Crystal	Space group	System	Functional	Migration energy barrier [eV]
Sr9Ir5O24	R-3c	migration of the Sr vacancy, ion charge: -1, path: the easiest	ML-r²SCAN on a learned potential's paths	1.12
Ra3SrTi4O12	I4mm	migration of the Ra vacancy, ion charge: 2, path: the easiest	ML-r²SCAN on a learned potential's paths	4.28
Ca13Rh2	P-1	interstitial Ca (Ca(i)) diffusion, path: the easiest	ML-r²SCAN on a learned potential's paths	0.18
C14 CaMg2	-	migration of the Mg vacancy, path: the easiest	ML-r²SCAN on a learned potential's paths	0.51
ordered Cs1.5K0.5LiPO4	P1	interstitial Li (Li(i)) diffusion, ion charge: 2, path: the easiest	ML-HSE06 on a learned potential's paths	0.32
Bi2Se3	R-3m	Se migration by the vacancy mechanism, charge: -2, path: the easiest	ML-HSE06 on a learned potential's paths	1.11
Ta2Mn2O7	Fd-3m	interstitial Ta (Ta(i)) diffusion, ion charge: 3, path: the easiest	ML-r²SCAN+U on a learned potential's paths	2.13
Dy2Rh12Bi7	P-6	migration of the Bi vacancy, path: the easiest	ML-r²SCAN on a learned potential's paths	1.29
GaN	P4_2/mnm	migration of the Ga vacancy, ion charge: 3, path: the easiest	ML-r²SCAN on a learned potential's paths	1.73
Nb2NiGe	Imm2	Nb migration by the vacancy mechanism, path: the easiest	ML-r²SCAN on a learned potential's paths	1.42
Be3Zn8Hg3S14	P-1	interstitial Be (Be(i)) diffusion, ion charge: 2, path: the easiest	ML-HSE06 on a learned potential's paths	1.10
BaTa2O6	C222_1	migration of the Ba vacancy, ion charge: 2, path: the easiest	ML-r²SCAN on a learned potential's paths	2.21